{"compound": "Ga2TeS4", "space_group": "I4/m", "system": "fluorine at the sulfur position", "method": "ML-r2SCAN+rVV10 with HSE06 band edges", "remark": "further charges may be stable", "(+/0) CTL above the VBM [eV]": 1.28}
{"compound": "HgZnTe2", "space_group": "P-4m2", "system": "tellurium on the mercury site", "method": "ML-HSE", "remark": "further charges may be stable", "(+/0) CTL above the VBM [eV]": 0.22}
{"compound": "Sr2HfSnO6", "space_group": "Fm-3m", "system": "oxygen vacancy", "method": "ML-PBE0", "remark": "further charges may be stable", "(+/0) CTL above the VBM [eV]": 3.27}
{"compound": "KMgF3", "space_group": "Pm-3m", "system": "sulfur at the fluorine position", "method": "ML-r2SCAN with HSE06 band edges", "remark": "further charges may be stable", "(+/0) CTL above the VBM [eV]": 2.87}
{"compound": "KS2O3", "space_group": "Cc", "system": "interstitial hydrogen atom", "method": "ML-HSE", "remark": "further charges may be stable", "(+/0) CTL above the VBM [eV]": 2.45}
{"compound": "Ba2SrAs4", "space_group": "Fdd2", "system": "tin at the arsenic position", "method": "ML-r2SCAN+rVV10 with HSE06 band edges", "remark": "further charges may be stable", "(+/0) CTL above the VBM [eV]": 0.23}
{"compound": "Ac3InSi4O14", "space_group": "P222", "system": "Sn on In's site", "method": "ML-r2SCAN with HSE06 band edges", "remark": "further charges may be stable", "(+/0) CTL above the VBM [eV]": 4.40}
{"compound": "FePS", "space_group": "P2_1/c", "system": "iodine at the sulfur position", "method": "ML-r2SCAN with HSE06 band edges", "remark": "further charges may be stable", "(+/0) CTL above the VBM [eV]": 0.88}
{"compound": "MgCN2", "space_group": "Pnnm", "system": "carbon on the nitrogen site", "method": "ML-HSE", "remark": "further charges may be stable", "(+/0) CTL above the VBM [eV]": 0.50}
{"compound": "Cd2SnSiP4", "space_group": "I-4", "system": "Cr on Sn's site", "method": "ML-HSE", "remark": "further charges may be stable", "(+/0) CTL above the VBM [eV]": 0.01}
{"compound": "Ge3N4", "space_group": "Fd-3m", "system": "Mn on Ge's site", "method": "ML-r2SCAN with HSE06 band edges", "remark": "further charges may be stable", "(+/0) CTL above the VBM [eV]": 1.12}
{"compound": "ScIn3F6", "space_group": "Fmmm", "system": "F vacancy", "method": "ML-r2SCAN with HSE06 band edges", "remark": "further charges may be stable", "(+/0) CTL above the VBM [eV]": 1.33}
{"compound": "Bi3SbAs2", "space_group": "Cmc2_1", "system": "molybdenum at the arsenic position", "method": "ML-HSE", "remark": "further charges may be stable", "(+/0) CTL above the VBM [eV]": 0.10}
{"compound": "BiGaP2", "space_group": "R3m", "system": "gallium interstitial", "method": "ML-HSE", "remark": "further charges may be stable", "(+/0) CTL above the VBM [eV]": 0.50}
{"compound": "In7GaP8", "space_group": "F-43m", "system": "tin at the indium position", "method": "ML-DD-RSH-CAM", "remark": "further charges may be stable", "(+/0) CTL above the VBM [eV]": 1.49}
{"compound": "Cd3ZnS4", "space_group": "P-43m", "system": "cobalt at the zinc position", "method": "ML-HSE", "remark": "further charges may be stable", "(+/0) CTL above the VBM [eV]": 0.07}
{"compound": "HgCd2Se3", "space_group": "Cc", "system": "barium at the mercury position", "method": "ML-r2SCAN+rVV10 with HSE06 band edges", "remark": "further charges may be stable", "(+/0) CTL above the VBM [eV]": 0.01}
{"compound": "YGaO3", "space_group": "Pnma", "system": "nitrogen at the oxygen position", "method": "ML-HSE", "remark": "further charges may be stable", "(+/0) CTL above the VBM [eV]": 1.72}
{"compound": "Mg2GaAsN4", "space_group": "Pmn2_1", "system": "nitrogen vacancy", "method": "ML-DD-RSH-CAM", "remark": "further charges may be stable", "(+/0) CTL above the VBM [eV]": 2.87}
{"compound": "MgTiO3", "space_group": "R-3", "system": "interstitial lithium atom", "method": "ML-r2SCAN with HSE06 band edges", "remark": "further charges may be stable", "(+/0) CTL above the VBM [eV]": 4.34}
{"compound": "CoGaGeSe4", "space_group": "I-4", "system": "Ge on Ga's site", "method": "ML-r2SCAN with HSE06 band edges", "remark": "further charges may be stable", "(+/0) CTL above the VBM [eV]": 1.25}
{"compound": "WO3", "space_group": "Pbcn", "system": "interstitial H", "method": "ML-r2SCAN with HSE06 band edges", "remark": "further charges may be stable", "(+/0) CTL above the VBM [eV]": 2.90}
{"compound": "AlGa3N4", "space_group": "Cm", "system": "P on N's site", "method": "ML-HSE", "remark": "further charges may be stable", "(+/0) CTL above the VBM [eV]": 0.51}
{"compound": "Cs2MgP2O6", "space_group": "R-3m", "system": "cesium interstitial", "method": "ML-HSE", "remark": "further charges may be stable", "(+/0) CTL above the VBM [eV]": 5.40}
{"compound": "Cd2SeS", "space_group": "P-4m2", "system": "Ag on Cd's site", "method": "ML-r2SCAN+rVV10 with HSE06 band edges", "remark": "further charges may be stable", "(+/0) CTL above the VBM [eV]": 0.10}
{"compound": "ZnSe", "space_group": "P3221", "system": "La on Zn's site", "method": "ML-r2SCAN+rVV10 with HSE06 band edges", "remark": "further charges may be stable", "(+/0) CTL above the VBM [eV]": 2.11}
{"compound": "AgTaO3", "space_group": "Cm", "system": "interstitial Ag", "method": "ML-HSE", "remark": "further charges may be stable", "(+/0) CTL above the VBM [eV]": 3.14}
{"compound": "orthorhombic antiperovskite Ca3SiO", "space_group": "Pnma", "system": "fluorine at the oxygen position", "method": "ML-r2SCAN with HSE06 band edges", "remark": "further charges may be stable", "(+/0) CTL above the VBM [eV]": 0.59}
{"compound": "KCaF3", "space_group": "Pnma", "system": "lithium at the calcium position", "method": "ML-r2SCAN with HSE06 band edges", "remark": "further charges may be stable", "(+/0) CTL above the VBM [eV]": 1.31}
{"compound": "La2TiO5", "space_group": "Pnma", "system": "fluorine at the oxygen position", "method": "ML-HSE", "remark": "further charges may be stable", "(+/0) CTL above the VBM [eV]": 4.32}
{"compound": "SrB2S4", "space_group": "Cccm", "system": "boron vacancy", "method": "ML-r2SCAN+rVV10 with HSE06 band edges", "remark": "further charges may be stable", "(+/0) CTL above the VBM [eV]": 1.02}
{"compound": "Sr2GaGeAs", "space_group": "P2_1/m", "system": "germanium on the arsenic site", "method": "ML-HSE", "remark": "further charges may be stable", "(+/0) CTL above the VBM [eV]": 0.05}